Estimates, from a fitted model

# ML-estimated static dielectric constant; ML-estimated band gap [eV]; ML-estimated highest phonon frequency ω_max [cm-1]; ML-estimated total thermal conductivity [W/mK]; ML-estimated Debye temperature Θ_D [K]
holmium titanium niobium oxide (HoTiNbO$_{6}$): 25.6 3.66 870 2.1 481
Ba$_{5}$Nb$_{2}$As$_{2}$O$_{15}$: 15.6 3.98 910 1.5 332
cadmium erbium oxide (CdEr$_{2}$O$_{4}$): 13.3 4.01 600 3.7 339
rubidium terbium bromide (Rb$_{10}$Tb$_{3}$Br$_{19}$): 6.2 5.13 180 0.63 128
RbLi3IrO4: 10.2 1.00 780 2.1 321
CdGeZrO$_{5}$: 14.1 4.41 860 3.3 417
calcium praseodymium gallium oxide (CaPrGaO$_{4}$): 18.1 4.84 670 3.2 470
BaTiAg$_{9}$B$_{15}$O$_{30}$: 8.3 2.95 1400 2.0 379
LiFe5P4S2O20: 7.7 3.40 1300 2.4 498
C$_{1.94}$P$_{0.06}$O$_{3}$: 3.76 3.28 2200 4.2 280
Zn$_{2}$SiN$_{0.05}$O$_{3.95}$: 6.6 5.46 1000 6.0 444
ruthenium silver chloride (RuAg$_{2}$Cl$_{6}$): 7.6 1.59 330 0.76 155
strontium tantalum zinc oxide (Sr$_{3}$Ta$_{2}$ZnO$_{9}$): 32.2 4.47 840 2.3 364
holmium dysprosium gallium oxide (Ho$_{0.33}$Dy$_{0.67}$GaO$_{3}$): 14.3 4.87 730 4.1 482
Ba$_{5}$Sb$_{2}$Ta$_{2}$O$_{15}$: 21.1 4.06 830 1.8 387
LiSr4ClO4: 12.2 5.37 480 2.4 367